According to ML-DFT-r2SCAN, amorphous H74Co26 (remark: a learned potential made the glass) has a formation energy of -0.1 eV/atom. At the ML-DFT-r2SCAN level, the point defect V_S[0] in Ba2Y2S5 (Cmcm) (S-rich) shows a formation energy of 4.4 eV.